ML estimates for possibly hypothetical materials (not simulated directly).

ML-r2SCAN run on CuAgAuAl [F-43m] finished: lowest plasmon energy = 9.6 eV
ML-r2SCAN run on MgAlSiH [P3m1] finished: gravimetric heat capacity at constant volume (298 K) = 0.901 J g⁻¹ K⁻¹